Estimates from a network trained on simulations for known or invented materials (not simulated directly).

## Ni3Se2(10-11)/Mg4Bi2O(001) (I4/mmm) stack
ML-r2SCAN+rVV10 results
remark: this method failed a lab check
work of separation: 0.9 J/m²

## Mg3In2S6 in C2/m, (201) surface
ML-r2SCAN+rVV10 results
ionization potential: 6.2 eV

## junction between LaGaxSc1−xO3 (x = 0.75) and BiScO3 (substrate: K0.5Ag0.5NbO3(001))
an ML model of a dielectric-dependent hybrid + spin-orbit coupling results
remark: this method failed a lab check
hole barrier from the first layer into the second: -1.0 eV

## Ga2 P4 Sn1 Zn1 in I-42m, at a temperature of 300 K
ML-r2SCAN+rVV10 results
isotopically pure lattice thermal conductivity: 58 W/(m K)

## Sr2Ru3O10(100)/hexagonal MoTe2(0001) stack
ML-r2SCAN+rVV10 results
remark: this method failed a lab check
work of separation: 0.4 J/m²

## Pd(111)–TiO2(101) (rutile type) interface
ML-r2SCAN+rVV10 with HSE06 band edges results
electron barrier: 0.8 eV

## amorphous Al0.8Ti0.2O1.6 on 4H-SiC
ML-r2SCAN with hybrid band edges results
remark: a learned potential made the glass; this method failed a lab check
electron barrier: 0.5 eV

## 1L-TiS3 in contact with Au(110)
ML-r2SCAN+rVV10 with HSE06 band edges results
remark: this method failed a lab check
electron barrier: 0.2 eV

## Be6 C24 Hf10 Ta8 Zr3 in Cm
ML-r²SCAN results
energy of formation: -0.8 eV per atom

## B2 Nd1 Ta2 in I4/mmm
ML-r²SCAN results
shear modulus: 78 GPa

## La3 O1 Sb1(310) slab in Pm-3m
ML-r2SCAN+rVV10 results
surface energy: 1.0 J/m²

## Bi4 Se1 Te3 Y3 Zr1 in P4/nmm
ML-r²SCAN results
bulk modulus: 64 GPa